Surrogate-model predictions

P63/mcm Hf5Si3(0001) on Fm-3m BaF2(111) by estimated r2SCAN+rVV10 (remark: this method failed a lab check: work of separation) -> work of separation 1.56 J m⁻²
Pm-3m CoAl(111) on R-3m Sr2NI(0001) by estimated r2SCAN+rVV10 (remark: this method failed a lab check: work of separation) -> work of separation 0.51 J m⁻²
monoclinic Pd7Se2 (10-1)/cubic Nb3Pt (100) junction by estimated r2SCAN+rVV10 -> work of separation 4.21 J m⁻²
Cu (001)–PbO (001) interface by estimated r2SCAN+rVV10 (remark: this method failed a lab check: a work of adhesion's change between two substrates) -> work of separation 0.85 J m⁻²
β-Mg2Si (111)/rhombohedral NiTiO3 (0001) junction by estimated r2SCAN+rVV10 -> work of separation 2.12 J m⁻²
monoclinic TiO (001)/tetragonal MnF2 (101) junction by estimated r2SCAN+rVV10 (remark: this method failed a lab check: work of separation) -> work of separation 2.03 J m⁻²
P213 CoSi(100) on I-42d CdGeAs2(101) by estimated r2SCAN+rVV10 (remark: this method failed a lab check: work of separation) -> work of separation 1.44 J m⁻²
rock-salt InTe (100)/antiperovskite K3OI (110) junction by estimated r2SCAN+rVV10 (remark: this method failed a lab check: work of separation) -> work of separation 0.29 J m⁻²
Sc (0001)–N-terminated Ti3AlN (001) interface by estimated r2SCAN+rVV10 (remark: this method has passed no lab check, and failed one on pairs that react) -> work of separation 3.11 J m⁻²
Al (001)–polar orthorhombic hafnia-structured ZrO2 (110) interface by estimated r2SCAN+rVV10 (remark: this method failed a lab check: a work of adhesion's change between two substrates) -> work of separation 1.55 J m⁻²
cubic TiRu (100)/tetragonal Hf2Ge (101) junction by estimated r2SCAN+rVV10 -> work of separation 4.21 J m⁻²
cubic HoTl (111)/tetragonal ZrO2 (100) junction by estimated r2SCAN+rVV10 (remark: this method failed a lab check: work of separation) -> work of separation 1.69 J m⁻²
orthorhombic Pd3S (110)/orthorhombic KAs (001) junction by estimated r2SCAN+rVV10 (remark: this method failed a lab check: work of separation) -> work of separation 1.2 J m⁻²
rhombohedral BaSiF6 (11-20)/tetragonal Ba2ZnN2 (101) junction by estimated r2SCAN+rVV10 -> work of separation 0.41 J m⁻²
P63/mmc Cr2AlC(0001) on P4/mmm MnPd(001) by estimated r2SCAN+rVV10 -> work of separation 4.75 J m⁻²
tetragonal VNi3 (112)/cubic RuAl (110) junction by estimated r2SCAN+rVV10 -> work of separation 5 J m⁻²